Estimates for ideal, clean interfaces

- cubic PbF2 (110) on a tetragonal PrOCl (001) substrate: ML-predicted r2SCAN+rVV10 work of separation 0.44 J/m²
- hexagonal Hf (0001) on a body-centered cubic Li (111) substrate: ML-predicted r2SCAN+rVV10 work of separation 1.77 J/m²
- tetragonal Ti3Ge (110) on a hexagonal Pt2B (0001) substrate: ML-predicted r2SCAN+rVV10 work of separation 4.28 J/m²
- hexagonal HfB2 (10-11) on a rutile-type IrO2 (110) substrate: ML-predicted r2SCAN+rVV10 work of separation 3.57 J/m²